Values estimated by a neural network for known or invented materials (not simulated directly)

1. ZnSnSb2 in I-42d, C on Sb's site, in the growth that favours it most: ML-r2SCAN+rVV10 with HSE06 band edges (remark: further charges may be stable) formation energy with Fermi level in mid gap 2.6 eV
2. lithium metatantalate in R3c, point defect Fe_Ta: an ML model of the study of a defect (r2SCAN, against HSE06's band edges) (remark: further charges may be stable) defect's formation energy in mid-gap, under the growth that favours it 0.8 eV
3. In2Se5 in C2/m, Sn on In's site: an ML model of the study of a defect (r2SCAN+rVV10, against HSE06's band edges, with one trapped carrier's self-interaction removed) (remark: further charges may be stable) defect's formation energy in mid-gap, under the growth that favours it 0.3 eV
4. Cs4KSiBi2Te3As3 in P21/m, As vacancy, in the growth that favours it most: ML-r2SCAN+rVV10 with HSE06 band edges (remark: further charges may be stable) formation energy with Fermi level in mid gap 1.0 eV
5. Na3AgO2 in Ibam, Mg on Na's site, in the growth that favours it most: ML-r2SCAN with HSE06 band edges (remark: further charges may be stable) formation energy with Fermi level in mid gap 1.8 eV
6. Ag₂MgSnSe₂S₂ in C2, point defect Hᵢ: an ML model of the study of a defect (r2SCAN+rVV10, against HSE06's band edges, with one trapped carrier's self-interaction removed) (remark: further charges may be stable) defect's formation energy in mid-gap, under the growth that favours it 1.2 eV
7. Cu3TaSe2S2 in Cmm2, Ta vacancy, in the growth that favours it most: ML-r2SCAN with HSE06 band edges (remark: further charges may be stable) formation energy with Fermi level in mid gap 2.0 eV
8. Mg2SnSiP4 in I-4, Sb on Sn's site, in the growth that favours it most: ML-r2SCAN with HSE06 band edges (remark: further charges may be stable) formation energy with Fermi level in mid gap 1.0 eV
9. MoPSe in P6₃mc, point defect Inᵢ: an ML model of the study of a defect (r2SCAN+rVV10, against HSE06's band edges) (remark: further charges may be stable) defect's formation energy in mid-gap, under the growth that favours it 3.8 eV
10. ordered Ga₀.₇₅Al₀.₂₅N in Pm, point defect Ca_Al: an ML model of the study of a defect (r2SCAN, against HSE06's band edges, with one trapped carrier's self-interaction removed) (remark: further charges may be stable) defect's formation energy in mid-gap, under the growth that favours it 2.6 eV
11. ordered Ga₀.₈₇₅Al₀.₁₂₅As in F4̄3m, point defect Mn_Ga, optimal growth conditions for forming the defect: ML-r2SCAN with HSE06 band edges (remark: further charges may be stable) formation energy with Fermi level in mid gap 0.4 eV
12. H₁₂B₃P₂N in Amm2, point defect Al_B, optimal growth conditions for forming the defect: ML-r2SCAN with HSE06 band edges (remark: further charges may be stable) formation energy with Fermi level in mid gap 1.8 eV
13. SrP2 in P21/c, Ga on P's site, in the growth that favours it most: ML-r2SCAN with HSE06 band edges (remark: further charges may be stable) formation energy with Fermi level in mid gap 1.3 eV
14. Rb8As2Te in Immm, Ge on As's site, in the growth that favours it most: ML-r2SCAN+rVV10 with HSE06 band edges (remark: further charges may be stable) formation energy with Fermi level in mid gap 0.8 eV
15. barium hexafluoroplumbate(IV) in R3̄, point defect Se_F, optimal growth conditions for forming the defect: ML-r2SCAN with HSE06 band edges (remark: further charges may be stable) formation energy with Fermi level in mid gap 4.8 eV
16. indium monophosphide in F4̄3m, point defect Fe_In: an ML model of the study of a defect (r2SCAN+rVV10, against HSE06's band edges, with one trapped carrier's self-interaction removed) (remark: further charges may be stable) defect's formation energy in mid-gap, under the growth that favours it 1.6 eV
17. orthorhombic bismuth orthotantalate, point defect Cl_O, optimal growth conditions for forming the defect: ML-r2SCAN with HSE06 band edges (remark: further charges may be stable) formation energy with Fermi level in mid gap 1.3 eV
18. Sc3GaS6 in R3, Zr on Sc's site, in the growth that favours it most: ML-r2SCAN+rVV10 with HSE06 band edges (remark: further charges may be stable) formation energy with Fermi level in mid gap -0.3 eV
19. La₅O₂NTe₄ in P1, point defect Vac_Te, optimal growth conditions for forming the defect: ML-r2SCAN with HSE06 band edges (remark: further charges may be stable) formation energy with Fermi level in mid gap 0.1 eV
20. Np2Pa2Tl3HgO12 in I4/mmm, Tl on O's site, in the growth that favours it most: ML-r2SCAN with HSE06 band edges (remark: further charges may be stable) formation energy with Fermi level in mid gap 3.0 eV
21. silicon(IV) oxide in C2/c, point defect P_Si, optimal growth conditions for forming the defect: ML-r2SCAN with HSE06 band edges (remark: further charges may be stable) formation energy with Fermi level in mid gap 0.2 eV
22. GaNb3O9 in Pmc21, interstitial H: an ML model of the study of a defect (r2SCAN, against HSE06's band edges) (remark: further charges may be stable) defect's formation energy in mid-gap, under the growth that favours it -0.7 eV
23. K2Hf2O5 in C2/m, F on O's site, in the growth that favours it most: ML-r2SCAN with HSE06 band edges (remark: further charges may be stable) formation energy with Fermi level in mid gap -0.7 eV
24. LaGaOS2 in Pbcm, Li on Ga's site, in the growth that favours it most: ML-r2SCAN with HSE06 band edges (remark: further charges may be stable) formation energy with Fermi level in mid gap 0.7 eV
25. MgP₂ in Pna2₁, point defect Ag_P, optimal growth conditions for forming the defect: ML-r2SCAN+rVV10 with HSE06 band edges (remark: further charges may be stable) formation energy with Fermi level in mid gap 2.3 eV
26. barium magnesium tantalum oxide in P3̄m1, point defect Hᵢ, optimal growth conditions for forming the defect: ML-r2SCAN with HSE06 band edges (remark: further charges may be stable) formation energy with Fermi level in mid gap 0.8 eV
27. Ca₃Ge₄ in P6₃/m, point defect As_Ge, optimal growth conditions for forming the defect: ML-r2SCAN with HSE06 band edges (remark: further charges may be stable) formation energy with Fermi level in mid gap 0.5 eV
28. NbAsO5 in P63mc, Mn on As's site: an ML model of the study of a defect (r2SCAN, against HSE06's band edges) (remark: further charges may be stable) defect's formation energy in mid-gap, under the growth that favours it 1.7 eV
29. diindium trioxide in R3̄c, point defect Mg_In, optimal growth conditions for forming the defect: ML-r2SCAN with HSE06 band edges (remark: further charges may be stable) formation energy with Fermi level in mid gap 1.7 eV
30. ZnGaSbSe in R3m, point defect Vac_Sb, optimal growth conditions for forming the defect: ML-r2SCAN with HSE06 band edges (remark: further charges may be stable) formation energy with Fermi level in mid gap 2.1 eV
31. Li₂Mg₂(SO₄)₃ in Pbcn, point defect Tb_O, optimal growth conditions for forming the defect: ML-r2SCAN with HSE06 band edges (remark: further charges may be stable) formation energy with Fermi level in mid gap 5.3 eV
32. Ag₂AuIrS₄ in Pbam, point defect Vac_Au, optimal growth conditions for forming the defect: ML-r2SCAN with HSE06 band edges (remark: further charges may be stable) formation energy with Fermi level in mid gap 0.9 eV